Estimates, from a fitted model

# ML-estimated thermal conductivity [W m⁻¹ K⁻¹]; ML-estimated formation energy [eV/atom]; ML-estimated bulk modulus [GPa]
BiCs2Cl5O20: 0.97, -0.44, 18
Pr2As4Ni7: 10.5, -0.71, 130
Be2Ho2CaSb4: 1.73, -0.77, 57
CdSnP0.91As1.09: 4.09, -0.17, 60
Ge3Te4Cl: 0.85, -0.26, 26
Pb4Ga3K2Cl19: 0.53, -1.4, 18
La0.98Y0.02C0.94: 3.14, -0.42, 71
Mo6Sn2Zn9Rb2O24: 1.97, -1.9, 100
rhombohedral Sc0.98Yb0.02BO3 (space group R-3c): 21.0, -3.4, 160
orthorhombic Mg2CaRb2 (space group Cmc21): 17.8, -0.02, 11
ErAgTeBr2: 0.60, -1.4, 30
RbAs2: 0.89, -0.43, 17
Au2Ca5Ge6: 10.1, -0.62, 59
ZnNa10SbAs3: 1.21, -0.55, 26
TlI0.8Br0.2: 0.360, -0.69, 19
Ba0.4Sr0.6O: 2.65, -3.0, 80
Na0.37Li0.63VO3: 2.33, -2.4, 40
Sb0.6As1.4Te3: 0.90, -0.07, 35
ordered Sr2Ga2Se4.5S0.5: 0.71, -1.5, 44
CoCdBaSi3O9: 1.97, -2.7, 100
Eu4Zr3Se10: 0.97, -1.9, 59
InGeSe3: 1.47, -0.50, 38
Sc0.5Yb1.5Ir2O7: 3.87, -2.2, 210
orthorhombic Nb4SiS4 (space group Pbam): 3.10, -1.1, 120
Fe2PH7C5ClO9: 2.09, -1.0, 31
Mn0.85Cd0.15Te: 1.73, -0.52, 36
In0.13Ga0.87P: 20.8, -0.49, 80
PdV2S6: 12.6, -0.75, 47
CrY2Li4F24: 1.80, -2.6, 23
Rb3Dy6TaTe6O31: 2.07, -2.4, 110
Bi2Rb3N3O9F6: 0.69, -1.4, 28
CuInLuK2F10: 1.53, -3.1, 53